Task: estimate the ML-r2SCAN meta-GGA result for La8Mg2TiZn10 (P-3m1).
Answer: estimated band gap 0.00 eV

Q: What does an ML model of a dielectric-dependent hybrid+SOC give for Ba0.5Pb0.5Hf0.25Sn0.75O3/K0.5Ag0.5Nb0.75Sb0.25O3 on SrHf0.5Ge0.5O3(001) (remark: this method failed a lab check)?
A: The valence band step from K0.5Ag0.5Nb0.75Sb0.25O3 to Ba0.5Pb0.5Hf0.25Sn0.75O3 is 0.15 eV.

Task: estimate the ML model of the study of adsorption in HSE06+D4 (starting from r2SCAN's structures) result for the (111) surface of Zr2AgAs (P21/m, no. 11).
Answer: energy change on hydrogen adsorption using the HSE06 hybrid functional with Grimme's D4 dispersion -1.12 eV

Task: estimate the ML-r2SCAN meta-GGA result for Ir as a dilute alloying solute in omega-hafnium.
Answer: enthalpy of solution from the pure element -0.50 eV

Q: What does ML-r2SCAN meta-GGA give for Mn3Ni29Sb10 (P4/mmm, no. 123)?
A: The bulk modulus is 167 GPa.

Q: What does ML-r2SCAN meta-GGA give for RbAu(IO3)4 (C2, no. 5)?
A: The modulus of rigidity (G) is 14.0 GPa.

Task: estimate the ML-r2SCAN meta-GGA result for BaSrGaF7 (P2/c, no. 13).
Answer: estimated band gap 7.11 eV

Task: estimate the ML-r2SCAN+rVV10 result for PrAsTe (Pnma, no. 62).
Answer: electron effective mass 0.229 m_e

Q: What does ML-r2SCAN meta-GGA give for the Ir2Si/InGaAs2(001) contact?
A: The interfacial energy is 1.05 J m⁻².

Q: What does ML-r2SCAN meta-GGA give for Ru7Ni2Pt (R-3, no. 148)?
A: The plasma frequency is 4.42 eV.

Q: What does ML-r2SCAN meta-GGA give for the (102) surface of La3Pd2Ir (Pnma, no. 62)?
A: The surface energy is 0.90 J m⁻².

Q: What does ML-HSE06+SOC give for the junction between AlGaSb (Al fraction 0.125) and Si0.75Ge0.21875Sn0.03125 grown on Ge(110) (remark: this method failed a lab check)?
A: The conduction band step from Al0.125Ga0.875Sb to Si0.75Ge0.21875Sn0.03125 is -0.03 eV.

Task: estimate the ML-r2SCAN meta-GGA result for AlSi2C2N (Cmc21).
Answer: estimated band gap 3.38 eV

Task: estimate the ML-r2SCAN, quasi-harmonic to first order result for Be7ZnSi4N8O4 (P63mc, no. 186).
Answer: mean linear thermal expansion coefficient at 300 K from r2SCAN 3.8 10⁻⁶/K

Q: What does ML-r2SCAN meta-GGA give for DyBiSe3 (R3m, no. 160)?
A: The modulus of rigidity (G) is 16.7 GPa.

Q: What does ML-r2SCAN meta-GGA give for Zn4GeAs2Se3 (I-4m2, no. 119)?
A: The enthalpy of formation is -0.58 eV atom⁻¹.

Q: What does ML-r2SCAN+U give for FeAl2F9 (P-3m1, no. 164)?
A: The estimated band gap is 3.97 eV.

Task: estimate the ML-r2SCAN+rVV10 result for CdAlSbTe (R3m, no. 160).
Answer: hole effective mass mp* 0.43 m_e

Q: What does ML-rev-vdW-DF2 give for Cs7DyAl3Ag7 (R-3m, no. 166) (remark: 4f levels left out)?
A: The estimated band gap is 0.00 eV.

Task: estimate the ML-r2SCAN with HSE06's shift result for amorphous Si0.58K0.42O1.37 (remark: a learned potential made the glass; this method failed a lab check).
Answer: estimated Tauc optical gap 5.72 eV

Task: estimate the ML-HSE06 hybrid DFT result for a substitutional P impurity at the S site (P_S) in titanium trisulfide (P21/m, no. 11) (remark: further charges may be stable).
Answer: charge-state transition level (0/1+) referenced to the VBM 0.32 eV

Task: estimate the ML-r2SCAN+rVV10 result for amorphous Sn0.66In0.34O1.83 (remark: a learned potential made the glass).
Answer: ΔEf -1.76 eV atom⁻¹

Q: What does ML-r2SCAN+rVV10 give for Pt(001) on a Ti-terminated Ti2AlC(0001) substrate (remark: this method failed a lab check)?
A: The interfacial work of separation is 6.45 J m⁻².

Q: What does ML-r2SCAN meta-GGA give for Si as a dilute alloying solute in niobium (Im-3m, no. 229)?
A: The enthalpy of solution from the pure element is -1.10 eV.

Q: What does an ML model of a dielectric-dependent hybrid+SOC give for the junction between BaZr0.75Ti0.25O3 and YScO3 grown on BaSnO3(001) (remark: this method failed a lab check)?
A: The valence band step from YScO3 to BaZr0.75Ti0.25O3 is -0.22 eV.

Task: estimate the ML-r2SCAN+U result for the (110) surface of germanium difluoride (P42/mnm, no. 136).
Answer: ionisation energy 6.63 eV

Q: What does ML-r2SCAN meta-GGA give for ScPt2Si (Cmcm, no. 63)?
A: The enthalpy of formation is -1.21 eV atom⁻¹.

Task: estimate the ML-HSE06 hybrid DFT result for CrW3(SO4)6 (P1, no. 1).
Answer: ε∞ 3.37

Q: What does ML-r2SCAN meta-GGA give for neodymium formate (R3m, no. 160)?
A: The static εr is 7.0.

Task: estimate the ML model of a dielectric-dependent hybrid+SOC result for BaZrO3/BaTiO3 on SrTiO3(001) (remark: this method failed a lab check).
Answer: conduction band step from BaZrO3 to BaTiO3 -1.31 eV

Q: What does ML-r2SCAN meta-GGA give for CaIn2Se4 (C2/m, no. 12)?
A: The enthalpy of formation is -1.12 eV atom⁻¹.

Task: estimate the ML-r2SCAN meta-GGA result for the (31-2) surface of Rb2Li2CeO4 (C2/m, no. 12).
Answer: ionisation energy 3.43 eV